an ML model of the study of a defect (r2SCAN+rVV10, against HSE06's band edges, with one trapped carrier's self-interaction removed) gives a F-on-S substitution in ZrCuRbS$_{3}$ [Cmcm, orthorhombic] (remark: further charges may be stable) a defect formation energy for a midgap Fermi level, minimized over the allowed atomic chemical potentials of 0.74 eV.

ML-r2SCAN with HSE06 band edges predicts that a Li-on-Hf substitution in HfH$_{2}$Se [R3m, rhombohedral] (in the growth limit that most favours this defect) (remark: further charges may be stable) has a ΔH$_{f}$ (E$_{F}$ = E$_{VBM}$ + E$_{g}$/2) of 1.83 eV.

ML-r2SCAN+rVV10 with HSE06 band edges gives Li on Mg's site in MgHgCd2S4 [I-42m] (in the growth that favours it most) (remark: further charges may be stable) a ΔH$_{f}$ (E$_{F}$ = E$_{VBM}$ + E$_{g}$/2) of 0.37 eV.

ML-r2SCAN with HSE06 band edges gives La on Ba's site in BaGeSi3O9 [P-6c2] (in the growth that favours it most) (remark: further charges may be stable) a ΔH$_{f}$ (E$_{F}$ = E$_{VBM}$ + E$_{g}$/2) of 0.47 eV.

ML-r2SCAN with HSE06 band edges gives a Ru-on-O substitution in δ-SrSiO$_{3}$ (in the growth limit that most favours this defect) (remark: further charges may be stable) a ΔH$_{f}$ (E$_{F}$ = E$_{VBM}$ + E$_{g}$/2) of 3.60 eV.

an ML model of the study of a defect (r2SCAN+rVV10, against HSE06's band edges) gives an O interstitial in NpCe$_{4}$S$_{10}$ [I4/m, tetragonal] (remark: further charges may be stable) a defect formation energy for a midgap Fermi level, minimized over the allowed atomic chemical potentials of 1.83 eV.

an ML model of the study of a defect (r2SCAN+rVV10, against HSE06's band edges) predicts that a H interstitial in In$_{2}$Te$_{2}$S [C2/m, monoclinic] (remark: further charges may be stable) has a defect formation energy for a midgap Fermi level, minimized over the allowed atomic chemical potentials of 1.10 eV.

an ML model of the study of a defect (r2SCAN, against HSE06's band edges) predicts that a Nb-on-La antisite in Nb$_{3}$HfLa$_{3}$O$_{14}$ [P2/c, monoclinic] (remark: further charges may be stable) has a defect formation energy for a midgap Fermi level, minimized over the allowed atomic chemical potentials of -0.56 eV.

ML-r2SCAN+rVV10 with HSE06 band edges predicts that an I-on-Te substitution in AlAgTe$_{2}$ [I$\bar{4}$2d, tetragonal] (in the growth limit that most favours this defect) (remark: further charges may be stable) has a ΔH$_{f}$ (E$_{F}$ = E$_{VBM}$ + E$_{g}$/2) of 1.35 eV.

ML-r2SCAN with HSE06 band edges predicts that an Au-on-Ag antisite in AuAgO$_{3}$ [C2, monoclinic] (in the growth limit that most favours this defect) (remark: further charges may be stable) has a ΔH$_{f}$ (E$_{F}$ = E$_{VBM}$ + E$_{g}$/2) of 0.29 eV.

ML-r2SCAN with HSE06 band edges predicts that a K vacancy in ErKO$_{2}$ [C2/c, monoclinic] (in the growth limit that most favours this defect) (remark: further charges may be stable) has a ΔH$_{f}$ (E$_{F}$ = E$_{VBM}$ + E$_{g}$/2) of -0.44 eV.

ML-r2SCAN with HSE06 band edges gives the Cr self-interstitial in Cr$_{2}$SrRb$_{2}$O$_{8}$ [C2/m, monoclinic] (in the growth limit that most favours this defect) (remark: further charges may be stable) a ΔH$_{f}$ (E$_{F}$ = E$_{VBM}$ + E$_{g}$/2) of 1.13 eV.

an ML model of the study of a defect (r2SCAN+rVV10, against HSE06's band edges) predicts that a H interstitial in In$_{3}$BiS$_{4}$ [Cc, monoclinic] (remark: further charges may be stable) has a defect formation energy for a midgap Fermi level, minimized over the allowed atomic chemical potentials of 0.49 eV.

ML-r2SCAN with HSE06 band edges gives Fe on Sb's site in NaGeSb [P63mc] (in the growth that favours it most) (remark: further charges may be stable) a ΔH$_{f}$ (E$_{F}$ = E$_{VBM}$ + E$_{g}$/2) of 1.34 eV.

ML-r2SCAN with HSE06 band edges predicts that an O vacancy in Mg$_{2}$Gd$_{2}$O$_{5}$ [Cmcm, orthorhombic] (in the growth limit that most favours this defect) (remark: further charges may be stable) has a ΔH$_{f}$ (E$_{F}$ = E$_{VBM}$ + E$_{g}$/2) of -0.77 eV.

an ML model of the study of a defect (r2SCAN, against HSE06's band edges) predicts that a H interstitial in Be$_{4}$ZnTe$_{5}$ [R3m, rhombohedral] (remark: further charges may be stable) has a defect formation energy for a midgap Fermi level, minimized over the allowed atomic chemical potentials of 1.45 eV.

ML-r2SCAN with HSE06 band edges predicts that P vacancy in CaHgSi2P4 [R-3m] (in the growth that favours it most) (remark: further charges may be stable) has a ΔH$_{f}$ (E$_{F}$ = E$_{VBM}$ + E$_{g}$/2) of 1.55 eV.

an ML model of the study of a defect (r2SCAN, against HSE06's band edges) gives interstitial Na in Ga8SbAs7 [F-43m] (remark: further charges may be stable) a defect formation energy for a midgap Fermi level, minimized over the allowed atomic chemical potentials of 1.23 eV.

ML-r2SCAN with HSE06 band edges predicts that a Zr-on-La substitution in Mg$_{3}$LaP$_{3}$ [R$\bar{3}$, rhombohedral] (in the growth limit that most favours this defect) (remark: further charges may be stable) has a ΔH$_{f}$ (E$_{F}$ = E$_{VBM}$ + E$_{g}$/2) of 0.61 eV.

ML-r2SCAN with HSE06 band edges predicts that a Li-on-Ca substitution in Ga$_{2}$CaO$_{4}$ [Pna2$_{1}$, orthorhombic] (in the growth limit that most favours this defect) (remark: further charges may be stable) has a ΔH$_{f}$ (E$_{F}$ = E$_{VBM}$ + E$_{g}$/2) of 1.43 eV.

ML-r2SCAN with HSE06 band edges predicts that N on O's site in MgSO4·H2O [C2/c] (in the growth that favours it most) (remark: further charges may be stable) has a ΔH$_{f}$ (E$_{F}$ = E$_{VBM}$ + E$_{g}$/2) of 2.54 eV.

ML-r2SCAN with HSE06 band edges gives an As-on-Se substitution in MgCu$_{2}$SiSe$_{2}$S$_{2}$ [Fmm2, orthorhombic] (in the growth limit that most favours this defect) (remark: further charges may be stable) a ΔH$_{f}$ (E$_{F}$ = E$_{VBM}$ + E$_{g}$/2) of 0.86 eV.

ML-r2SCAN with HSE06 band edges predicts that a Cr-on-vanadium substitution in TlVO$_{9}$S$_{2}$ [P2$_{1}$2$_{1}$2$_{1}$, orthorhombic] (in the growth limit that most favours this defect) (remark: further charges may be stable) has a ΔH$_{f}$ (E$_{F}$ = E$_{VBM}$ + E$_{g}$/2) of 1.28 eV.

ML-r2SCAN with HSE06 band edges predicts that a Sr-on-Bi substitution in MnBiAgO$_{3}$ [P2$_{1}$/c, monoclinic] (in the growth limit that most favours this defect) (remark: further charges may be stable) has a ΔH$_{f}$ (E$_{F}$ = E$_{VBM}$ + E$_{g}$/2) of 0.84 eV.

ML-r2SCAN+rVV10 with HSE06 band edges predicts that a C-on-As substitution in InAs [F$\bar{4}$3m, cubic] (in the growth limit that most favours this defect) (remark: further charges may be stable) has a ΔH$_{f}$ (E$_{F}$ = E$_{VBM}$ + E$_{g}$/2) of 2.68 eV.

an ML model of the study of a defect (r2SCAN+rVV10, against HSE06's band edges) gives a H interstitial in Bi$_{2}$InRb$_{3}$ [Ibam, orthorhombic] (remark: further charges may be stable) a defect formation energy for a midgap Fermi level, minimized over the allowed atomic chemical potentials of 0.96 eV.

ML-r2SCAN+rVV10 with HSE06 band edges gives Li on Zn's site in ZnAlSbTe [R3m] (in the growth that favours it most) (remark: further charges may be stable) a ΔH$_{f}$ (E$_{F}$ = E$_{VBM}$ + E$_{g}$/2) of 0.11 eV.

ML-r2SCAN with HSE06 band edges gives interstitial H in ThOSe [P4/nmm] (in the growth that favours it most) (remark: further charges may be stable) a ΔH$_{f}$ (E$_{F}$ = E$_{VBM}$ + E$_{g}$/2) of 1.76 eV.

ML-r2SCAN with HSE06 band edges predicts that a Cd vacancy in ordered Cd$_{0.75}$Zn$_{0.25}$Te [P$\bar{4}$3m, cubic] (in the growth limit that most favours this defect) (remark: further charges may be stable) has a ΔH$_{f}$ (E$_{F}$ = E$_{VBM}$ + E$_{g}$/2) of 0.99 eV.

ML-r2SCAN with HSE06 band edges predicts that a Mo-on-Ta substitution in TaSrF$_{7}$ [P2$_{1}$/m, monoclinic] (in the growth limit that most favours this defect) (remark: further charges may be stable) has a ΔH$_{f}$ (E$_{F}$ = E$_{VBM}$ + E$_{g}$/2) of -0.26 eV.

an ML model of the study of a defect (r2SCAN, against HSE06's band edges) predicts that Mg on Y's site in Y3TaO7 [C2221] (remark: further charges may be stable) has a defect formation energy for a midgap Fermi level, minimized over the allowed atomic chemical potentials of 0.26 eV.

ML-r2SCAN with HSE06 band edges gives an O vacancy in ordered Ba$_{0.75}$Ca$_{0.25}$O [Cmmm, orthorhombic] (in the growth limit that most favours this defect) (remark: further charges may be stable) a ΔH$_{f}$ (E$_{F}$ = E$_{VBM}$ + E$_{g}$/2) of -1.68 eV.